ML estimates for possibly hypothetical materials (not simulated directly)

ML-r²SCAN+rVV10 predicts that a neutral tellurium vacancy in AlSiTe [P-3m1] has a change of the net moment by a vacancy of -0.003 μB.
ML-DFT (r2SCAN) gives a neutral germanium vacancy in Ir4Sr3Ge4 [I-43m] a change of the net moment by a vacancy of 0.002 μB.
ML-DFT (r2SCAN) gives a neutral cobalt vacancy in GaIrCo2 [F-43m] a change of the net moment by a vacancy of -1.767 μB.
ML-r²SCAN+rVV10 gives a neutral Sb vacancy in TiSbTe4 [P21/m] a change of the net moment by a vacancy of 0.000 μB.
ML-DFT (r2SCAN) gives a neutral gallium vacancy in Ga8Pt3Ca3 [Immm] a change of the net moment by a vacancy of 0.000 μB.
ML-DFT (r2SCAN) predicts that a neutral oxygen vacancy in ZrLa2O5 [Pnma] has a change of the net moment by a vacancy of 0.003 μB.
ML-DFT (r2SCAN) predicts that a neutral N vacancy in VMn2N2 [Cmcm] has a change of the net moment by a vacancy of 0.072 μB.
ML-DFT (r2SCAN) predicts that a neutral tin vacancy in SnRh2Y2 [C2/c] has a change of the net moment by a vacancy of 0.001 μB.